Surrogate-model predictions

At the ML-estimated HSE06 level, Sr_Hf-Ni_i in HfO2 (space group Pca21, orthorhombic) (remark: shallow levels aren't counted) shows a (2+/3+) triple donor level above the valence band of 0.5 eV.
At the ML-estimated HSE06 level, Mg on Si's site next to interstitial Be in 4H-SiC (space group P63mc) (remark: shallow levels aren't counted) shows a (0/+) donor level above the valence band of 0.22 eV.
According to surrogate HSE06, Li_i-O_i in beta-Ga2O3 has a pairing energy for Fermi level at the host's own trapped hole's level (energy released on pairing) of -0.18 eV.
At the estimated HSE06 level, As_O-Fe_Hf in ordered Hf0.5Zr0.5O2 (space group Pc, monoclinic) (ordered mixed crystal) shows a pairing energy for neutral defects (energy released on pairing) of 2.88 eV.